Estimated by a model fitted to DFT

formula  functional  remark  result
Ni₃Sn₄ (100)/LaN (100)  ML-r2SCAN+rVV10  this method failed a lab check: work of separation  interface separation energy 1.84 J m⁻²
Ti (0001)/NdHg (111)  ML-r2SCAN+rVV10  -  interface separation energy 2.78 J m⁻²
YNi₂ (110)/AlTi₄N₃ (0001)  ML-r2SCAN+rVV10  -  interface separation energy 4.31 J m⁻²
Fe (110)/Ir₃Ge₇ (110)  ML-r2SCAN+rVV10  -  interface separation energy 3.58 J m⁻²
P-3m1 SrMg2Bi2(10-11) on P-3m1 Er2O2Se(01-11)  ML-r2SCAN+rVV10  -  interface separation energy 0.74 J m⁻²
Mo₂GaC (0001)/YPt₂ (111)  ML-r2SCAN+rVV10  -  interface separation energy 4.52 J m⁻²
XeF₄ (10-2)/monoclinic Ga₂O₃ (100)  ML-r2SCAN+rVV10  -  interface separation energy 0.23 J m⁻²
B₁₃C₂ (0001)/ZrW₂ (111)  ML-r2SCAN+rVV10  -  interface separation energy 6.2 J m⁻²
CuAl₂ (211)/TmMg (100)  ML-r2SCAN+rVV10  -  interface separation energy 2.86 J m⁻²
Lu (10-10)/ZrTe (10-10)  ML-r2SCAN+rVV10  -  interface separation energy 1.96 J m⁻²
ZrIr₃ (100)/TiIr₃ (100)  ML-r2SCAN+rVV10  -  interface separation energy 7.65 J m⁻²
Ibam V6Si5(010) on Fd-3m LaNi2(100)  ML-r2SCAN+rVV10  -  interface separation energy 3.26 J m⁻²
Co₂B (101)/LaSn₃ (100)  ML-r2SCAN+rVV10  -  interface separation energy 2.84 J m⁻²
P63/mmc NiAs(10-11) on P63/mmc Mg(0001)  ML-r2SCAN+rVV10  -  interface separation energy 1.98 J m⁻²
B-terminated MoB₂ (0001) (rhombohedral MoB₂ structure)/Ta (110) interface  ML-r2SCAN+rVV10  this method has passed no lab check, and failed one on pairs that react  work of interfacial separation per unit area 6.12 J m⁻²
IrO₂ (110)/YCuS₂ (100)  ML-r2SCAN+rVV10  this method failed a lab check: work of separation  interface separation energy 2.42 J m⁻²
SrSn₂As₂ (0001)/Cu₃AsS₄ (010)  ML-r2SCAN+rVV10  this method failed a lab check: work of separation  interface separation energy 0.41 J m⁻²
I-42d ZnGeP2(100) on Fm-3m MgS(100)  ML-r2SCAN+rVV10  -  interface separation energy 0.44 J m⁻²
Ag (100)/ThGe (100)  ML-r2SCAN+rVV10  -  interface separation energy 1.83 J m⁻²
OsB₂ (110) (ruthenium diboride structure)/Ru (0001) interface  ML-r2SCAN+rVV10  this method has passed no lab check, and failed one on pairs that react  work of interfacial separation per unit area 4.7 J m⁻²
WSi₂ (001)/ScNi₂ (100)  ML-r2SCAN+rVV10  -  interface separation energy 4.05 J m⁻²
Fm-3m SrS(100) on Fm-3m Rb2Te(111)  ML-r2SCAN+rVV10  -  interface separation energy 0.21 J m⁻²
Cmc21 MoP2(010) on P6/mmm TiB2(0001)  ML-r2SCAN+rVV10  -  interface separation energy 3.95 J m⁻²
YbHg (100)/RuS₂ (100)  ML-r2SCAN+rVV10  this method failed a lab check: work of separation  interface separation energy 2.41 J m⁻²
TaN-terminated Ta₂N (10−11) (ε-Fe2N structure)/Pd (111) interface  ML-r2SCAN+rVV10  this method has passed no lab check, and failed one on pairs that react  work of interfacial separation per unit area 3.74 J m⁻²
P4/mmm TaRu(101) on Im-3m W(110)  ML-r2SCAN+rVV10  -  interface separation energy 6.17 J m⁻²
IrGe₄ (0001)/TaIr₃ (111)  ML-r2SCAN+rVV10  -  interface separation energy 3.55 J m⁻²
ZrRh₃ (110)/TiB₂ (10-12)  ML-r2SCAN+rVV10  -  interface separation energy 4.86 J m⁻²
Fm-3m ScSb(100) on Pm-3m ScAl3(111)  ML-r2SCAN+rVV10  -  interface separation energy 1.49 J m⁻²
Ir₂P (110)/CoGe₂ (111)  ML-r2SCAN+rVV10  -  interface separation energy 2.85 J m⁻²
Pd₂Si (0001) (Fe2P structure)/Pt₃Sn (111) interface  ML-r2SCAN+rVV10  this method has passed no lab check, and failed one on pairs that react  work of interfacial separation per unit area 2.89 J m⁻²
Pm-3m YAg(100) on Pm-3m YPt3(100)  ML-r2SCAN+rVV10  -  interface separation energy 4.73 J m⁻²